Estimates, from a fitted model

Thanks — so MgO4Y2 has an ML-estimated elastic constant C33 of 320 gigapascals, right?
Thanks — so KLu0.9Al0.1Se2 has an ML-estimated elastic constant C33 of 120 gigapascals, right?
Thanks — so La3N5O2P2 has an ML-estimated elastic constant C33 of 210 gigapascals, right?